Machine-learning estimates (not calculations):

Sc₃O₄Cl (Cmcm); ML-r2SCAN (remark: without LO-TO splitting); highest zone-center phonon 669 cm⁻¹
amorphous SnO₂–MgO–HfO₂ (69 mol% SnO₂, 17 mol% MgO, 14 mol% HfO₂); ML-r2SCAN (remark: a learned potential made the glass); static dielectric constant 14.8
ScNi₂ (111)/AlNbO₄ (20-1) junction; ML-r2SCAN+rVV10 (remark: this method failed a lab check); work of separation 2.07 J/m²
amorphous Si₆₉Ge₃₁; ML-r2SCAN+rVV10 (remark: a learned potential made the glass); density 4.15 g/cm³